Every entry in this file is a machine-learned estimate of what the listed functional would return, not a calculated or measured result. Some random noise has been added.

The ML-estimated DFT-r2SCAN result for the interfacial segregation energy of an interface between divanadium hydride and silicon (001) containing N at a site normally held by Si (remark: an idealized interface) is -3.3 eV.
ML-estimated DFT-r2SCAN predicts the bulk-to-interface transfer energy (dopant energy at the best interface site minus that in the semiconductor) for one Co atom in an interstitial position at the interface of Al₀.₅Ca₀.₅O₀.₉₁N₀.₂₃ on Si₃Ge (001) (remark: an idealized interface; a learned potential made the glass) to be about -0.7 eV.
The segregation energy that ML-estimated DFT-r2SCAN assigns to a single Sb atom replacing Si sitting between the Pt₂Ge film and the silicon (111) surface (remark: an idealized interface) is about -0.9 eV.
In the ML-estimated DFT-r2SCAN description of the ZrRh₃/silicon (001) interface with C at an interstitial site (remark: an idealized interface), the segregation energy (dopant energy at the best interface site minus that inside the semiconductor) is about -2.05 eV.
Here the bulk-to-interface transfer energy (dopant energy at the best interface site minus that in the semiconductor) for RhIn (relaxed from COD 1539275) on silicon (001) with the Mg_Si substitutional defect at the interface (remark: an idealized interface) is given by ML-estimated DFT-r2SCAN as about -3.6 eV.
Based on ML-estimated DFT-r2SCAN, the interface segregation energy (lowest-energy interface site minus semiconductor bulk site) for the Sb-on-Ge substitution at the sodium/germanium (111) interface (remark: an idealized interface) is estimated at about -1.53 eV.
The ML-estimated DFT-r2SCAN functional places the dopant segregation energy for B on the Si sublattice at the interface of silicon (111) with an overlayer of Mo₈P₅ (relaxed from COD 1527600) (remark: an idealized interface) at -0.4 eV.
